Estimated by a model fitted to DFT

YF3 in Pnma, Sn atom at an interstitial site in charge state +4, orthorhombic; surrogate r2SCAN; diffusion barrier: 2.13 eV
rutile SnO2, interstitial Pd atom with charge +1; ML-estimated r2SCAN; migration barrier: 0.34 eV
HfO2, interstitial S atoms carrying total charge 0, polar orthorhombic; ML-estimated r2SCAN; energy barrier for diffusion (excluding formation): 1.05 eV
InP in F-43m, Pt migration by the interstitial mechanism, zinc-blende, charge 0; ML-estimated HSE06; migration enthalpy: 0.75 eV
ZrO2, Zr-site Ta with an adjacent Zr vacancy, q = -3, tetragonal; ML-estimated r2SCAN; kinetic barrier to long-range diffusion: 3.38 eV
TaN in P-6m2, substitutional Sn on the Ta sublattice diffusing with a Ta vacancy, WC-type; surrogate r2SCAN; kinetic barrier to long-range diffusion: 3.58 eV
wurtzite ZnO, interstitially diffusing Fe [+3]; surrogate r2SCAN; migration barrier: 0.86 eV
SiC in P63mc, W hopping via vacancies, 4H, on Si's site, paired with a vacancy of Si, charge 0; ML-r2SCAN; long-range migration barrier: 5.1 eV
LaAlO3, interstitial Co with charge +2, rhombohedral; ML-predicted r2SCAN; diffusion barrier: 2.41 eV
GaAs in F-43m, interstitial S atom with charge -2, zinc-blende; ML-HSE06; migration barrier: 1.06 eV
CdTe, +1 state of Te-site O with an adjacent Te vacancy, zinc-blende; ML-predicted r2SCAN; long-range migration barrier: 1.75 eV
BAs in F-43m, Ni migration by the interstitial mechanism, zinc-blende, charge +2; ML-predicted r2SCAN; long-range migration barrier: 1.61 eV